Surrogate-model predictions

[ML-r²SCAN+rVV10] LiBr (100) (Fm-3m) covered by BaMoO4 (112) (I4_1/a): W_sep = 0.54 J m⁻²
[ML-r²SCAN+rVV10] I4/mcm W5Si3(100) on Imm2 SrSi6N8(100) (remark: this method failed a lab check: work of separation): W_sep = 2.21 J m⁻²
[ML-r²SCAN+rVV10] CdSe (110) (F-43m) covered by Rb2Te (110) (Fm-3m): W_sep = 0.52 J m⁻²
[ML-r²SCAN+rVV10] P4/mmm NbIr(110) on P42/mnm IrO2(101): W_sep = 4.61 J m⁻²
[ML-r²SCAN+rVV10] HfSi (110) (Pnma) covered by CuSe2 (010) (Pnnm): W_sep = 2.32 J m⁻²
[ML-r²SCAN+rVV10] Co(0001) on MgF2(110) (rutile structure) (remark: this method failed a lab check: a work of adhesion's change between two substrates): W_sep = 0.64 J m⁻²
[ML-r²SCAN+rVV10] Pm-3m NbIr3(111) on Fm-3m YP(100): W_sep = 2.72 J m⁻²
[ML-r²SCAN+rVV10] TiN (001)–HfGeO4 (001) (scheelite type) interface (remark: this method failed a lab check: a work of adhesion's change between two substrates): W_sep = 1.31 J m⁻²
[ML-r²SCAN+rVV10] P6/mmm ThNi2(0001) on P63/mmc ZrNi3(0001): W_sep = 4.1 J m⁻²
[ML-r²SCAN+rVV10] Ba3Nb2O8 (0001) (R-3m) covered by Ti6O (0001) (P-31c) (remark: this method failed a lab check: work of separation): W_sep = 1.25 J m⁻²
[ML-r²SCAN+rVV10] YSF (0001) (P6_3/mmc) covered by YB4 (100) (P4/mbm) (remark: this method failed a lab check: work of separation): W_sep = 1.47 J m⁻²
[ML-r²SCAN+rVV10] TiIr3 (111) (Pm-3m) covered by Pd (111) (Fm-3m): W_sep = 4.94 J m⁻²
[ML-r²SCAN+rVV10] Dy (10-10) (P6_3/mmc) covered by Nb (110) (Im-3m): W_sep = 2.83 J m⁻²
[ML-r²SCAN+rVV10] WN (10-12) (P-6m2) covered by HoS (100) (Fm-3m): W_sep = 2.59 J m⁻²
[ML-r²SCAN+rVV10] WSi2 (110) (I4/mmm) covered by Sc2C (0001) (P-3m1): W_sep = 3.46 J m⁻²
[ML-r²SCAN+rVV10] Fm-3m BaO(100) on Pa-3 FeS2(100): W_sep = 0.61 J m⁻²
[ML-r²SCAN+rVV10] SiTe2 (01-11) (P-3m1) covered by HfMo2 (100) (Fd-3m): W_sep = 3.69 J m⁻²
[ML-r²SCAN+rVV10] I4/m CsAgO(110) on I4/mmm Cs2HgO2(001): W_sep = 0.31 J m⁻²
[ML-r²SCAN+rVV10] Hf (0001)–ZnF2 (100) (rutile type) interface (remark: this method has passed no lab check, and failed one on pairs that react): W_sep = 2.91 J m⁻²
[ML-r²SCAN+rVV10] Y2Si2O7 (110) (C2/m) covered by TaAs (103) (I4_1md) (remark: this method failed a lab check: work of separation): W_sep = 1.05 J m⁻²
[ML-r²SCAN+rVV10] I4/mmm HfH2(101) on Im-3m K(100): W_sep = 0.5 J m⁻²
[ML-r²SCAN+rVV10] PtSe2 (0001) (P-3m1) covered by Sb (01-15) (R-3m): W_sep = 0.27 J m⁻²
[ML-r²SCAN+rVV10] LaNi2 (100) (Fd-3m) covered by LaSn3 (110) (Pm-3m): W_sep = 2.37 J m⁻²
[ML-r²SCAN+rVV10] Fm-3m VH2(110) on P-62m TaN(11-20): W_sep = 3.25 J m⁻²